# Output of a DFT surrogate for real and hypothetical materials (not simulated directly)

Formula; Theory; Remark; Ec − EF at the interface [eV]
Mo3Ga on a CdSe(0001) substrate; ML-r2SCAN with HSE06 band edges; this method failed a lab check; -0.36
ScCo on an AlAs(110) substrate; ML-r2SCAN with HSE06 band edges; this method failed a lab check; 0.58
ZrOs2 on a β-Ga2O3(001) substrate; ML-r2SCAN with HSE06 band edges; this method failed a lab check; 0.05
Au5Sn on an AlN(000-1) substrate; ML-r2SCAN with HSE06 band edges; this method failed a lab check; 3.39
YAu on a Ge(001) substrate; ML-r2SCAN with HSE06 band edges; this method failed a lab check; 0.22
Ti3Ir on Si(110); ML-r2SCAN with HSE06 band edges; this method failed a lab check; 0.34
VCoSi on a ZnS(001) substrate; ML-r2SCAN with HSE06 band edges; this method failed a lab check; 1.32
LaS on an AlAs(001) substrate; ML-r2SCAN with HSE06 band edges; this method failed a lab check; 1.03
NbPt2 on an AlN(10-10) substrate; ML-r2SCAN with HSE06 band edges; this method failed a lab check; 2.98
ScIn3 on a 4H-SiC(000-1) substrate; ML-r2SCAN with HSE06 band edges; this method failed a lab check; 1.68
Mg3La on an AlGaN2(000-1) substrate; ML-r2SCAN with HSE06 band edges; this method failed a lab check; 1.48
WB on an AlGaN2(000-1) substrate; ML-r2SCAN with HSE06 band edges; this method failed a lab check; 1.27
NiGe on a 3C-SiC(001) substrate; ML-r2SCAN with HSE06 band edges; this method failed a lab check; 0.64
YB2 on an AlN(10-10) substrate; ML-r2SCAN with HSE06 band edges; this method failed a lab check; 2.62
YAs on a 4H-SiC(0001) substrate; ML-r2SCAN with HSE06 band edges; this method failed a lab check; 1.62
PdTe2 on 3C-SiC(001); ML-r2SCAN with HSE06 band edges; this method failed a lab check; 0.33
Eu on a 6H-SiC(000-1) substrate; ML-r2SCAN with HSE06 band edges; this method failed a lab check; 2.15
PtIn2 on a c-BN(001) substrate; ML-r2SCAN with HSE06 band edges; this method failed a lab check; 3.27
Mg2Y on a H-terminated diamond(111) substrate; ML-r2SCAN with HSE06 band edges; this method failed a lab check; 4.36
Tm on a ZnO(0001) substrate; ML-r2SCAN with HSE06 band edges; "this method failed a lab check; 4f levels left out"; 0.11
V2AlC on an α-Ga2O3(0001) substrate; ML-r2SCAN with HSE06 band edges; this method failed a lab check; 0.02
VCoSi on α-Ga2O3(0001); ML-r2SCAN with HSE06 band edges; this method failed a lab check; 0.52
V3Rh on ZnS(001); ML-r2SCAN with HSE06 band edges; this method failed a lab check; 1.18
YGa2 on ZnO(10-10); ML-r2SCAN with HSE06 band edges; this method failed a lab check; -0.37